Approximate values from a learned model for known or invented materials (not calculations).

CaGa2Al6 (P4/mmm)
functional: ML-rev-vdW-DF2
estimated band gap: 0.00 eV

Hf3Al–a-Al2O3 interface, with 2 interfacial O atoms per nm²
functional: ML-r2SCAN
remark: a learned potential made the glass
rigid work of separation: 3.01 J m⁻²

Zr2RhAs (P21/m), (12-2) surface plane
functional: ML-PBEsol
surface energy: 1.57 J m⁻²

a-Ga0.56Mg0.24In0.2O1.38
functional: ML-r2SCAN
remark: a learned potential made the glass
total dielectric constant (electronic + ionic): 12.0

strontium tellurate (SrTeO4) (Pbcn), H dopant on an O site, at the chemical potential limit most favorable to the defect
functional: ML-r²SCAN with HSE06 band edges
remark: further charges may be stable
formation energy for EF in the middle of the band gap: 0.98 eV

RbInFeRu3P4 (Pmm2)
functional: ML-r2SCAN
bulk modulus B: 65 GPa

CsTlSiSe3 (C2/m)
functional: ML-r²SCAN+rVV10 and PBEsol+U
low-frequency dielectric constant: 11.6

C18H18BNO (P-1), interstitial B, in the growth that favours it most
functional: ML-r²SCAN+rVV10 with HSE06 band edges
remark: further charges may be stable
formation energy for EF in the middle of the band gap: 3.58 eV

TlTbZnTe3 (Cmcm), Tl monovacancy, at the chemical potential limit most favorable to the defect
functional: ML-r²SCAN+rVV10 with HSE06 band edges
remark: further charges may be stable
formation energy for EF in the middle of the band gap: -0.26 eV

BaTaF7 (Pa-3), Y dopant on a Ba site
functional: ML-r²SCAN with HSE06 band edges
remark: further charges may be stable
(+/0) charge transition level above the VBM: 6.68 eV

Er3Si5 on AlP(110)
functional: ML-r2SCAN
interfacial energy: 0.16 J m⁻²

Mg5FeO6 (C2/m)
functional: ML-r2SCAN
low-frequency dielectric constant: 11.0

CaSc4O7 (Pmn21), (111) surface, from the bulk band edges
functional: ML-HSE06
E_vac − E_VBM: 6.33 eV

junction between In0.3125Ga0.6875Sb and In0.8125Al0.1875As, strained to InP (001)
functional: ML-HSE06+SOC
remark: this method failed a lab check
valence band offset Ev(In0.3125Ga0.6875Sb) − Ev(In0.8125Al0.1875As): 1.01 eV

LaB2C16 (Pbcn)
functional: ML-r2SCAN
bulk modulus B: 145 GPa

a-Se0.56Ga0.27Te0.17
functional: ML-r²SCAN with HSE06's shift
remark: a learned potential made the glass; this method failed a lab check
estimated Tauc gap: 1.07 eV

film of α-Li3N(11-20) on tetragonal InGaAs2(100) [zincblende (110)]
functional: ML-r²SCAN+rVV10
remark: this method failed a lab check
interfacial work of separation: 1.35 J m⁻²

Pnma CaTiO3(100) on R-3m TlSbTe2(10-14)
functional: ML-r²SCAN+rVV10 with HSE06 band edges
valence band offset Ev(CaTiO3) − Ev(TlSbTe2): -3.41 eV

film of TiSi2(010) [Cmcm] on hexagonal Co(0001)
functional: ML-r²SCAN+rVV10
remark: this method failed a lab check
interfacial work of separation: 4.23 J m⁻²

lanthanum diarsenide (LaAs2) (Cc), Se dopant on an As site, at the chemical potential limit most favorable to the defect
functional: ML-r²SCAN with HSE06 band edges
remark: further charges may be stable
formation energy for EF in the middle of the band gap: 0.42 eV

As4BiSb3 (P-43m)
functional: ML-PBEsol
formation energy per atom: 0.07 eV atom⁻¹

CaCoGe (P4/nmm)
functional: ML-r2SCAN
electrical resistivity at 300 K: 27.8 micro-ohm cm

CsCl-type YbIn(110)/cubic Gd2O3(110) Schottky contact
functional: ML-r²SCAN+rVV10 with HSE06 band edges
remark: this method failed a lab check; 4f levels left out
Schottky barrier to the conduction band: 0.98 eV

Co0.57B0.27Zr0.16 amorphous alloy
functional: ML-r2SCAN
remark: a learned potential made the glass
gravimetric density: 7.72 g/cm³

Sc6Ru5 (R3m)
functional: ML-r2SCAN
formation energy per atom: -0.45 eV atom⁻¹

K3VO3S (P21/m)
functional: ML-r2SCAN
mh*: 10.7 m0

TaMn3B4 (Pmm2), (101) surface
functional: ML-PBEsol
surface energy: 3.29 J m⁻²

K2SrCdP2 (Pmc21), (010) surface plane
functional: ML-r2SCAN
E_vac − E_VBM: 1.80 eV

a-Zn0.67Hf0.33O1.33
functional: ML-r²SCAN+rVV10
remark: a learned potential made the glass
formation energy: -2.44 eV atom⁻¹

Zr4PaSn3C2 (Amm2), Sn_Zr + Zr_Sn antisite pair, charge: 0
functional: ML-r2SCAN
ΔE for site exchange of a nearby atom pair: 3.88 eV

film of Cu(111) on β-gallia-type Ga2O3(010)
functional: ML-r²SCAN+rVV10
remark: this method failed a lab check
interfacial work of separation: 1.72 J m⁻²

crystalline Al3Ta–a-SiO2 interface
functional: ML-r2SCAN
remark: a learned potential made the glass; this method failed a lab check
EWF: 3.96 eV